Estimates from a network trained on simulations.

- Au(001) on VB(111) (CrB type): ML-r2SCAN+rVV10 (remark: this method failed a lab check) interfacial work of separation 2.99 J m-2
- Bi(0001) on TiSi<sub>2</sub>(111) (C54 structure): ML-r2SCAN+rVV10 (remark: this method failed a lab check) interfacial work of separation 0.65 J m-2